Rough figures, taken from calculations and perturbed at random

Compound  Symmetry  System  Functional  Remark  Result
monoclinic hafnium dioxide  -  N-Sn pair (Nᵢ–Sn_{Hf})  approximate HSE06  N_i can rearrange into a lower defect  Eb (positive = bound) for Sn_{Hf} (q = 0) + Nᵢ (q = +2) ⇌ (Sn_{Hf}–Nᵢ) (q = +2) 0.09 eV
4H-carborundum  No. 186  C-Mg pair (Cᵢ–Mg_{Si})  approximate HSE06  Mg_Si–C_i can rearrange into a lower defect  Eb (positive = bound) for neutral defects 3.22 eV
beta-gallia  No. 12  N-Al pair (N_{O}–Al_{Ga})  approximate HSE06  Al_Ga–N_O(+3) has rearranged away from the named sites  Eb (positive = bound) for Al_{Ga} (q = 0) + N_{O} (q = +3) ⇌ (Al_{Ga}–N_{O}) (q = +3) -0.22 eV
alpha-aluminium oxide  No. 167  vacancy-C pair (Vac_{O}–C_{O})  approximate HSE06  the host may rearrange around C_O–v_O(-3); a lower state of C_O–v_O(-3) may be missing  Eb (positive = bound) for n-type limit, EF = Ec 0.33 eV